Surrogate-model predictions

Within estimated HSE06, C on Ga's site next to W on Ga's site in wurtzite GaN in P63mc (remark: shallow levels aren't counted) is found to have a charge-state transition level (+/0) referenced to the VBM of 2.94 eV. Co interstitial migration in Si in Fd-3m (diamond-cubic, q = +3) was studied in ML-estimated r2SCAN, where its migration barrier equals 0.92 eV. Within surrogate HSE06, the Y-Cl pair (Y_Cd–Cl_i) in sphalerite-type CdTe is found to have a complex binding energy (positive means attraction) for (Y_Cd-Cl_i)^0 from Y_Cd^+ + Cl_i^- of 0.54 eV. The vacancy-H pair (V_O–H_i) in alpha-quartz SiO2 in P3221 was studied in ML-estimated HSE06, where its complex binding energy (positive means attraction) for (V_O-H_i)^0 from V_O^0 + H_i^0 equals 1.08 eV. Lu on Si's site next to interstitial Mn in HfSiO4 in I41/amd was studied in surrogate HSE06, where its complex binding energy (positive means attraction) for neutral pair from neutral constituents equals 4.13 eV. Ag on Hf's site next to W on Hf's site in HfO2 in Pca21 was studied in ML-predicted HSE06, where its complex binding energy (positive means attraction) for (Ag_Hf-W_Hf)^8- from Ag_Hf^3- + W_Hf^5- equals -1.43 eV. The In-S pair (In_Ti–S_O) in anatase (TiO2) was studied in surrogate HSE06 (remark: shallow levels aren't counted), where its charge-state transition level (5+/3+) referenced to the VBM equals 1.85 eV. Within surrogate HSE06, the La-Sn pair (La_Zn–Sn_Zn) in zinc-blende ZnTe is found to have a complex binding energy (positive means attraction) for (La_Zn-Sn_Zn)^+ from La_Zn^+ + Sn_Zn^0 of 0.16 eV. The vacancy-Mn pair (V_Si–Mn_i) in 4H-SiC was studied in estimated HSE06 (remark: shallow levels aren't counted), where its charge-state transition level (0/-) referenced to the VBM equals 1.9 eV. Within surrogate HSE06, the As-Sn pair (As_N–Sn_Al) in wurtzite AlN in P63mc is found to have a complex binding energy (positive means attraction) for (As_N-Sn_Al)^3+ from As_N^2+ + Sn_Al^+ of -0.9 eV. C interstitial migration in ordered Si0.5Ge0.5 in F-43m (ordered zinc-blende, q = -2) was studied in estimated r2SCAN, where its migration barrier equals 0.84 eV. Within estimated HSE06, the Ca-Si pair (Ca_Al–Si_O) in sapphire (Al2O3) is found to have a complex binding energy (positive means attraction) for Fermi level at the conduction band minimum of -0.37 eV. Within ML-predicted HSE06, the Ca-Re pair (Ca_Zn–Re_Zn) in wurtzite ZnO (remark: shallow levels aren't counted) is found to have a charge-state transition level (2+/+) referenced to the VBM of 1.96 eV. Within ML-estimated HSE06, the Y-Ni pair (Y_Mg–Ni_i) in MgO in Fm-3m is found to have a complex binding energy (positive means attraction) for (Y_Mg-Ni_i)^2+ from Y_Mg^+ + Ni_i^+ of -0.46 eV. Within ML-predicted HSE06, the Ga-Cu pair (Ga_C–Cu_i) in C in Fd-3m is found to have a complex binding energy (positive means attraction) for Fermi level in the middle of the gap of 1.64 eV. A defect pair of In-site Hf and a vanadium interstitial in cubic In2O3 was studied in estimated HSE06, where its complex binding energy (positive means attraction) for (Hf_In-vanadium_i)^4+ from Hf_In^+ + vanadium_i^3+ equals -1.07 eV. The La-Se pair (La_Zr–Se_O) in ordered Hf0.5Zr0.5O2 in Pc (an ordered alloy) was studied in estimated HSE06, where its complex binding energy (positive means attraction) for neutral pair from neutral constituents equals 1.27 eV. Within ML-predicted r2SCAN, Ta interstitial migration in InGaZnO4 in P2/m (ordered crystalline, q = +2) is found to have a migration barrier of 1.1 eV. The Sb-Fe pair (Sb_Ge–Fe_i) in diamond-cubic Ge was studied in estimated HSE06, where its complex binding energy (positive means attraction) for Fermi level in the middle of the gap equals -0.08 eV. The Sr-N pair (Sr_Zr–N_i) in m-ZrO2 was studied in surrogate HSE06, where its complex binding energy (positive means attraction) for (Sr_Zr-N_i)^3+ from Sr_Zr^0 + N_i^3+ equals 0.95 eV. Interstitial Ga next to interstitial Ni in β-Ga2O3 in C2/m was studied in ML-estimated HSE06, where its complex binding energy (positive means attraction) for (Ga_i-Ni_i)^5+ from Ga_i^3+ + Ni_i^2+ equals -1.7 eV. Within estimated HSE06, the Cl-Li pair (Cl_N–Li_i) in sinoite (Si2N2O) (remark: shallow levels aren't counted) is found to have a charge-state transition level (3+/+) referenced to the VBM of 2.67 eV. In migration by the interstitial mechanism in Cu2O in Pn-3m (cuprite, charge +1) was studied in ML-HSE06, where its migration barrier equals 0.43 eV. The Li-P pair (Li_Be–P_Be) in wurtzite BeO in P63mc was studied in ML-HSE06 (remark: shallow levels aren't counted), where its charge-state transition level (2+/0) under the CBM equals 5.75 eV. Within ML-HSE06, Ca migration by the interstitial mechanism in BN in F-43m (zinc-blende, charge +2) is found to have a migration barrier of 1.99 eV. The K-Sr pair (K_Sn–Sr_Sn) in rutile SnO2 was studied in ML-predicted HSE06, where its complex binding energy (positive means attraction) for Fermi level in the middle of the gap equals 1.26 eV. Se migration by the vacancy mechanism in Y2O3 in Ia-3 (bixbyite, on O's site, paired with a vacancy of O, charge +2) was studied in ML-predicted HSE06, where its migration barrier equals 2.1 eV. The Ga-Si pair (Ga_Al–Si_As) in cubic AlAs was studied in estimated HSE06, where its complex binding energy (positive means attraction) for Fermi level at the valence band maximum equals 0.09 eV. Vanadium interstitial migration in Sc2O3 in Ia-3 (bixbyite, q = +3) was studied in estimated HSE06, where its migration barrier equals 1.95 eV. The Ti-vacancy pair (Ti_Ga–V_Ga) in zinc-blende GaAs in F-43m was studied in surrogate HSE06 (remark: shallow levels aren't counted), where its charge-state transition level (0/-) under the CBM equals 1.16 eV. Within ML-estimated HSE06, the Hf-Mg pair (Hf_Zr–Mg_Si) in zircon (ZrSiO4) is found to have a complex binding energy (positive means attraction) for (Hf_Zr-Mg_Si)^- from Hf_Zr^0 + Mg_Si^- of 0.23 eV. I interstitial migration in GeO2 in P42/mnm (rutile, q = +1) was studied in estimated r2SCAN, where its migration barrier equals 0.94 eV.